MnZr4Te6 [Cmcm]
functional: ML-r2SCAN
absorption cross section per particle volume (C_abs/V) for a small sphere immersed in water, 400 to 700 nm: 14 μm²/μm³

ScMgInSn [P2/m]
functional: ML-r2SCAN
absorption cross section per particle volume (C_abs/V) for a small sphere immersed in water, 400 to 700 nm: 14 μm²/μm³

Pt2GeAl [Fdd2]
functional: ML-r2SCAN
absorption cross section per particle volume (C_abs/V) for a small sphere immersed in water, 400 to 700 nm: 12 μm²/μm³

SrNiCuGa [R3m]
functional: ML-r2SCAN
absorption cross section per particle volume (C_abs/V) for a small sphere immersed in water, 400 to 700 nm: 29 μm²/μm³

Y2BiZn [P4/mmm]
functional: ML-r2SCAN
absorption cross section per particle volume (C_abs/V) for a small sphere immersed in water, 400 to 700 nm: 14 μm²/μm³

La2Pd3PtSi4 [P-4m2]
functional: ML-r2SCAN
absorption cross section per particle volume (C_abs/V) for a small sphere immersed in water, 400 to 700 nm: 23 μm²/μm³

TiCuAgNb [F-43m]
functional: ML-r2SCAN
absorption cross section per particle volume (C_abs/V) for a small sphere immersed in water, 400 to 700 nm: 15 μm²/μm³

Ba2SrAl9In2Si8 [Immm]
functional: ML-r2SCAN
absorption cross section per particle volume (C_abs/V) for a small sphere immersed in water, 400 to 700 nm: 10 μm²/μm³